## monoclinic Li₂Ac₂O₄ (#14)
ML-HSE results
electronic permittivity: 3.76

## monoclinic Ba₃Sn₂S₇ (#14)
ML-HSE results
electronic permittivity: 4.73

## orthorhombic Cd₂PaP₃ (#71)
ML-r²SCAN results
electronic permittivity by r2SCAN: 16.5

## tetragonal Cs₃ZnI₅ (#140)
ML-r2SCAN and r2SCAN+rVV10 results
electronic permittivity: 3.29

## trigonal NaCaAlTeO₆ (#149)
ML-r²SCAN results
electronic permittivity by r2SCAN: 3.05

## monoclinic Sb₄O₄BrF₃ (#6)
ML-r2SCAN and r2SCAN+rVV10 results
electronic permittivity: 4.06

## tetragonal Y₂Hf₃Te₄Se₁₄ (#81)
ML-r²SCAN results
electronic permittivity by r2SCAN: 11.6

## triclinic MnMg(BO₃)₂ (#2)
ML-r2SCAN+U and HSE06 results
electronic permittivity: 4.12

## orthorhombic CdIn₂SeS₃ (#44)
ML-r²SCAN results
electronic permittivity by r2SCAN: 6.51

## orthorhombic K₈Ni₃H₁₂Br₂ (#57)
ML-r²SCAN results
electronic permittivity: 3.14

## monoclinic K₂YPuSe₄ (#10)
ML-r2SCAN and r2SCAN+rVV10 results
electronic permittivity: 5.29

## monoclinic KSr₃SbO₆ (#15)
ML-r2SCANh results
electronic permittivity: 3.22

## orthorhombic Ba₂SnO₃ (#71)
ML-HSE results
electronic permittivity: 4.90

## cubic chromium(VI) oxide (CrO₃) (#227)
ML-r2SCAN+U results
electronic permittivity: 3.89

## C2MnO6 (P42/mnm)
ML-r2SCAN0 results
electronic permittivity: 3.86

## monoclinic Ca₂NdTaO₆ (#4)
ML-r²SCAN results
electronic permittivity: 4.04

## rhombohedral CdIn₁₀Se₁₀S₆ (#166)
ML-r²SCAN results
electronic permittivity by r2SCAN: 8.2

## orthorhombic SrLaCuTe₂S (#63)
ML-HSE results
electronic permittivity: 7.25

## tetragonal Al₂ZnTi₂O₈ (#115)
ML-HSE results
electronic permittivity: 3.96

## MgZn3Si4P8 (Cc)
ML-HSEsol results
electronic permittivity: 8.6

## Zr7RuMo8O32 (I-42m)
ML-HSE results
electronic permittivity: 6.32

## orthorhombic Na₃LiH₄ (#65)
ML-HSE results
electronic permittivity: 2.81

## monoclinic CaFeO₂Cl (#12)
ML-r2SCAN+U and HSE06 results
electronic permittivity: 3.55

## tetragonal MgAl₂GeAs₄ (#121)
ML-r²SCAN results
electronic permittivity: 9.2

## CsCr5S8 (C2/m)
ML-HSE results
electronic permittivity: 7.70

## triclinic Ca₄ZrN₄ (#2)
ML-r2SCAN and r2SCAN+rVV10 results
electronic permittivity: 5.53

## CrO(SO4) (Pnma)
ML-HSE results
electronic permittivity: 4.13

## tetragonal MgZnS₂ (#122)
ML-HSE results
electronic permittivity: 4.40

## monoclinic MnGa₃Mo₂RhO₁₄ (#11)
ML-r2SCAN+U and PBEsol+U results
electronic permittivity: 7.81

## KCuAlO3 (Pmma)
ML-HSE results
electronic permittivity: 3.03

## tetragonal GdZr₆WO₁₆ (#119)
ML-HSE results
electronic permittivity: 4.74

## triclinic MgCuCr₄O₈ (#2)
ML-r2SCAN+U and HSE06 results
electronic permittivity: 4.38